{"compound": "TcMo3Pb17O35F", "space_group": "P1", "system": "(101) slab", "method": "ML-DFT-r2SCAN", "surface energy [J/m2]": 0.3}